Machine-learning estimates, not calculations

α-Al2O3, F_O substitution next to interstitial copper
functional: surrogate HSE06
defect-pair binding energy for F_O(+1) + Cu_i(+3) → F_O–Cu_i(+4): -1.16 eV

SiC (space group P63mc), W interstitial in the +2 charge state, 4H
functional: estimated r2SCAN
migration enthalpy: 2.71 eV

monoclinic HfO2, V_O-N_i complex
functional: estimated HSE06
stabilization energy of the pair in v_O(+2) + N_i(+3) → v_O–N_i(+5): -0.52 eV

diamond cubic Si (space group Fd-3m), C_i-Mn_i pair
functional: ML-HSE06
remark: shallow levels aren't counted
energy of the 0/-1 transition above the valence band top: 1.04 eV

monoclinic ZrO2, Li on Zr's site next to N on O's site
functional: ML-estimated HSE06
pair binding energy at total charge -4: -0.89 eV